Estimated by a model fitted to DFT

{"formula": "m-hafnium(IV) oxide", "case": "copper in an interstitial position adjacent to aluminum substituting for hafnium", "xc": "ML-HSE06", "remark": "shallow levels aren't counted", "transition level (0/-2) above Ev [eV]": 5.15}
{"formula": "4H-carborundum", "sg": "P6_3mc, no. 186", "case": "tungsten substituting for silicon adjacent to aluminum substituting for carbon", "xc": "ML-HSE06", "remark": "shallow levels aren't counted", "acceptor level (0/-1) below Ec [eV]": 0.48}
{"formula": "sapphire (aluminum(III) oxide)", "case": "manganese in an interstitial position adjacent to indium substituting for aluminum", "xc": "estimated HSE06", "pairing energy (energy released on pairing) for (In_{Al}–Mn_{i})[+4] formed from In_{Al}[0] + Mn_{i}[+4] [eV]": 0.06}
{"formula": "wurtzite GaN", "sg": "P63mc", "case": "Se on N's site next to interstitial Cu", "xc": "surrogate HSE06", "pairing energy (energy released on pairing) for (Se_{N}–Cu_{i})[+3] formed from Se_{N}[+1] + Cu_{i}[+2] [eV]": -0.94}